Estimates for ideal, clean interfaces

compound; theory; remark; work of separation [J/m²]
Ta(110)/C-ended Ti3AlC(001) (antiperovskite type) interface; ML-r2SCAN+rVV10; this method has passed no lab check, and failed one on pairs that react; 4.2